Output of a DFT surrogate for known or invented materials:

ML-r2SCAN+rVV10 gives Al0.53Sc0.31Hf0.16OxNy glass (N/(N+O) = 0.46) (remark: a learned potential made the glass) a density of 4.6 g/cm³.
ML-DFT-r2SCAN predicts that B53Ti14W33 glass (remark: a learned potential made the glass) has a density of 11.2 g/cm³.